# Learned estimates of DFT results (not simulated directly)

When Cs4Ce3US8 in R-3m is calculated with ML-HSE06, the predicted band gap is 1.04 eV. We ran ML-HSE06 on hexagonal LiCrSe2 in P63mc, #186 and found that its predicted band gap is 1.70 eV.